compound & symmetry & theory & result \\
\hline
RbBaPdTaO6 & P-1 & ML-r2SCAN+rVV10 & effective mass of a hole (m*h) 4 m_0 \\
Sr2CeTiO6 & Fm-3m, No. 225 & ML-r2SCAN+U & effective mass of a hole (m*h) 1.6 m_0 \\
ordered Ba3Sb1.5As0.5 & P2_1/c, No. 14 & ML-r2SCAN+rVV10 & effective mass of a hole (m*h) 3.2 m_0 \\
In3AsSe3 & R3m & ML-r²SCAN & effective mass of a hole (m*h) 0.8 m_0 \\
Zn2Ga5P5S2 & Imm2, No. 44 & an ML model of a calculation of effective masses (r2SCAN on HSE06's structure, without spin-orbit coupling) & average hole effective mass 0.5 m_0 \\
C8H9N3S & P2_1, No. 4 & ML-r2SCAN, without spin-orbit coupling, averaged at 300 K, over all directions & average hole effective mass 7 m_0 \\
YCd3AgBr3Cl8 & Pm, No. 6 & ML-r2SCAN+rVV10 & effective mass of a hole (m*h) 3.1 m_0 \\
I7H6FN5Zn & P2_1/c, No. 14 & ML-r2SCAN+rVV10 & effective mass of a hole (m*h) 2.5 m_0 \\
Be(H2AsO4)2·2H2O & P2_1/c, No. 14 & ML-r2SCAN+rVV10 & effective mass of a hole (m*h) 16 m_0 \\
Rb2LiGaAs2 & Ibam, No. 72 & ML-r2SCAN+rVV10 & effective mass of a hole (m*h) 0.9 m_0 \\
C4H12N4O6 & C2/c, No. 15 & ML-r2SCAN+rVV10 & effective mass of a hole (m*h) 7 m_0 \\
NaLiReF6 & P-31c, No. 163 & ML-r²SCAN & effective mass of a hole (m*h) 30 m_0 \\